Machine-learning estimates, not calculations

With ML-estimated HSE06, we obtain for Ti_Be–W_Be in α-BeO a binding energy Eb (neutral defects, isolated defects minus complex) of 1.27 eV.

With estimated HSE06, we obtain for Lu on Si's site next to P on Si's site in Si2N2O [Cmc21] (remark: shallow levels aren't counted) an E_CBM - E(-2/0) of 1.38 eV.

Calculations on Al_Ga–Mn_Ga in β-Ga2O3 [C2/m] with ML-estimated HSE06 yield a binding energy Eb ((Al_Ga-Mn_Ga)[+1] formed from Al_Ga[0] + Mn_Ga[+1], isolated defects minus complex) of 0.02 eV.

Calculations on helium diffusing interstitially in bulk 2H-MoS2 (doubly positive) with surrogate r2SCAN yield a migration barrier of 0.97 eV.

Calculations on sulfur diffusing interstitially in zinc-blende InP (doubly positive) with ML-predicted r2SCAN yield a migration barrier of 1.3 eV.

Calculations on Ag_Al–Ga_Al in wurtzite AlN with ML-estimated HSE06 yield a binding energy Eb (Fermi level at the valence band maximum, isolated defects minus complex) of 0.03 eV.

With surrogate r2SCAN, we obtain for carbon diffusing interstitially in β-Si3N4 (doubly negative) a migration barrier of 1.17 eV.

Calculations on Sn_Ge–Mn_i in diamond-cubic Ge [Fd-3m] with ML-estimated HSE06 (remark: shallow levels aren't counted) yield an E(+1/+2) - E_VBM of 0.22 eV.

With estimated HSE06, we obtain for P_Al–Vac_O in α-Al2O3 (remark: shallow levels aren't counted) an E(-2/-1) - E_VBM of 5.95 eV.

With surrogate HSE06, we obtain for interstitial H next to interstitial Zn in wurtzite ZnO [P63mc] a binding energy Eb (neutral defects, isolated defects minus complex) of -0.23 eV.

Calculations on Ca_Ga–C_i in wurtzite GaN with ML-predicted HSE06 (remark: shallow levels aren't counted) yield an E(0/+1) - E_VBM of 1.73 eV.

Calculations on C_Si–Be_i in diamond cubic Si with ML-estimated HSE06 yield a binding energy Eb ((C_Si-Be_i)[0] formed from C_Si[0] + Be_i[0], isolated defects minus complex) of 0.54 eV.

With ML-estimated HSE06, we obtain for scandium diffusing interstitially in polar orthorhombic HfO2 (triply positive) a migration barrier of 2.45 eV.

With ML-HSE06, we obtain for phosphorus diffusing interstitially in zinc-blende GaAs (net charge 0) a migration barrier of 0.74 eV.

With ML-predicted HSE06, we obtain for Nb_Zr–Mn_i in m-ZrO2 (remark: shallow levels aren't counted) an E_CBM - E(-2/-1) of 0.36 eV.

With ML-r2SCAN, we obtain for Cl migration by the vacancy mechanism in SrTiO3 [I4/mcm] (tetragonal, on O's site, paired with a vacancy of O, charge +1) a migration barrier of 2.06 eV.